Surrogate-model predictions

With ML-HSE06 hybrid DFT, we obtain for the tin-vacancy pair (Sn_Zn–V_Zn) in Ga1 In1 O4 Zn1 (space group P2/m) (alloy in an ordered configuration) a complex binding energy (isolated defects minus complex) for (Sn_Zn–V_Zn)^0 from Sn_Zn^+2 + V_Zn^-2 of 1.76 eV.
With ML-predicted HSE06 hybrid DFT, we obtain for the chlorine-lithium pair (Cl_O–Li_i) in wurtzite ZnO a complex binding energy (isolated defects minus complex) for neutral pair from neutral constituents of -0.43 eV.